A fitted model's guesses for real and hypothetical materials (not first-principles results):

Rh3Mn3Si2 in R3m
functional: ML-DFT-r2SCAN
interband ε2 at 0.5 eV: 36